Surrogate-model predictions for materials that may not exist (not simulated directly)

| crystal | space group | functional | result |
|---|---|---|---|
| MgZn2BeO4 (110) surface | I-4, No. 82 | ML-r²SCAN+rVV10 | surface energy 1.5 J/m2 |
| CaAl2Te4 | Cccm, No. 66 | ML-DFT (r2SCAN) | electronic permittivity by r2SCAN 7.1 |